Estimates, from a fitted model

Columns: ML-estimated band gap energy [electronvolts]; ML-estimated highest phonon frequency [cm^-1]; ML-estimated Debye temperature θ_D [K]
NaGdS<sub>1.99</sub>O<sub>0.01</sub>, 3.73, 270, 293
hexagonal Li<sub>0.5</sub>Na<sub>0.5</sub>BrO<sub>3</sub> (P6<sub>3</sub>, No. 173), 5.66, 859, 313
SrAg0.2Na1.8CuV2O8, 2.03, 942, 394
neodymium iron nickel oxide (Nd<sub>4</sub>Fe<sub>2</sub>NiO<sub>10</sub>), 2.11, 662, 428
Ce1.98La0.02O3, 2.50, 437, 358
BaSc3AgSe6, 1.42, 272, 241
InN<sub>0.94</sub>Sb<sub>0.06</sub>, 0.71, 583, 365
NaGdZnS3, 3.36, 332, 266
K2Si3ZnO8, 6.73, 1095, 455
rubidium zinc selenide (Rb<sub>2</sub>Zn<sub>3</sub>Se<sub>4</sub>), 3.04, 246, 200
Cd<sub>3</sub>Se<sub>2</sub>WO<sub>10</sub>, 4.07, 884, 272
GdWO4Cl0.97Br0.03, 3.99, 906, 268
Ca10Ge16(B2S17)3, 3.05, 675, 297
ZnPrTeAs, 0.86, 214, 240
Eu<sub>3</sub>Y<sub>0.08</sub>Dy<sub>1.92</sub>P<sub>4</sub>S<sub>16</sub>, 2.36, 561, 251
CeS<sub>7</sub>AlCuP, 2.39, 588, 280
ytterbium aluminum vanadium oxide (Yb<sub>0.5</sub>Al<sub>0.5</sub>VO<sub>4</sub>), 3.34, 992, 484
strontium scandium selenide (SrSc<sub>2</sub>Se<sub>4</sub>), 1.81, 273, 273
potassium lithium oxide (KLi<sub>2</sub>O<sub>2</sub>), 3.86, 648, 488
SiGa4Mg4Se12, 2.76, 430, 239
In2FeS3.8Se0.2, 1.39, 367, 257
Co2Te2O9, 2.25, 830, 489
BiSb2BrO4, 2.45, 617, 223
Fe<sub>0.17</sub>ZrS<sub>0.6</sub>Se<sub>1.4</sub>, 0.58, 321, 246